Please note that all values here are machine-learned estimates of the indicated method's results, not actual calculations or measurements. Some random noise has been added.

Property: relaxed work of adhesion; system: TiN(001)/rhenium diboride-type ReB2(11-20) with 9.8 Mg atoms per square nanometre between film and substrate (remark: not checked against measurements); ML-estimated r2SCAN value: about 1.1 J/m2.
According to ML-estimated HSE06, the binding energy for the Ni_i defect and the N_O substitutional defect in adjacent positions in the zircon, ZrSiO4 lattice (remark: all defects neutral) equals 4.8 eV.
In this work, the bulk-to-interface transfer energy (dopant energy at the best interface site minus that in the semiconductor) for an interstitial Ag atom at the junction of IrSi (MnP type) and SiGe(001) (remark: an idealized interface) at the ML-estimated r2SCAN level is -1.92 eV.
If you need the segregation energy for an extra Zn atom between lattice sites at an interface site in the Os/Si(111) stack (remark: an idealized interface), ML-estimated r2SCAN gives -1.65 eV.
The value we adopt for the ML-estimated HSE06 vacancy-dopant cluster binding energy (amount by which the neutral cluster lies below all its isolated neutral parts) of the vacancy-dopant cluster AlCV in germanium is about 0.73 eV.
We report the ML-estimated r2SCAN relaxed work of separation (cost per unit area of detaching the film, with the impurity on the more favourable face) for a film of W(110) on rock salt-type ZrN(001) with 9.5e14 atoms/cm² of C at the interface (remark: not checked against measurements) as about 2.25 J/m2.
The work of adhesion (energy per area to part the interface into relaxed surfaces, leaving the impurity where the energy is lower) obtained with ML-estimated r2SCAN+rVV10 for the Au(001)-on-HfO2(-111) (baddeleyite structure) interface carrying 5.7e14 atoms/cm² of O (remark: this method failed a lab check: a work of adhesion's change between two substrates) is 1.2 J/m2.
We report the ML-estimated HSE06 neutral complex binding energy for a pair of adjacent defects in wurtzite GaN comprising a single W atom replacing Ga and Ca at a site normally held by Ga as 1.2 eV.
ML-estimated r2SCAN+rVV10 relaxed work of adhesion for the interface between Cu(111) and LaScO3(100) (orthorhombic perovskite structure) containing 1.1e15 C atoms per square centimetre (remark: this method failed a lab check: a work of adhesion's change between two substrates): 0.8 J/m².
For the interface segregation energy (lowest-energy interface site minus semiconductor bulk site) for Nb (bcc) on Si(001) with a single C atom replacing Si at the interface (remark: an idealized interface), the ML-estimated r2SCAN value is -0.7 eV.
Estimated bulk-to-interface transfer energy (dopant energy at the best interface site minus that in the semiconductor) for the HfGe2 (C49)/Ge(001) interface with B at an interstitial site (remark: an idealized interface) (ML-estimated r2SCAN): -3.6 eV.
The ML-estimated r2SCAN number for the work of separation of a layer of In(101) on a substrate of TaN-ended ε-Fe2N-type Ta2N(11-21) with 8.8 Si atoms per square nanometre sandwiched between them (remark: not checked against measurements) is 0.80 J/m².
For a pair of adjacent defects in bulk 2H-WSe2 comprising the F_i defect and a single Pt atom replacing W, the pair stabilization energy (energy saved by combining two neutral defects into a neutral complex) expected from ML-estimated HSE06 is 0.9 eV.
The relaxed work of separation that ML-estimated r2SCAN+rVV10 assigns to the In(101)/MoC(10-11) (tungsten carbide structure) interface with O impurities at 7.3e14 cm⁻² (remark: this method has passed no lab check, and failed one on pairs that react) is 1.2 J/m².
The ML-estimated r2SCAN prediction for the segregation energy (best interface site versus semiconductor bulk, negative values favour pile-up) of H at an interstitial site at the Si(111) face beneath a layer of LaGe (relaxed from COD 7222537) (remark: an idealized interface) is about -1.1 eV.
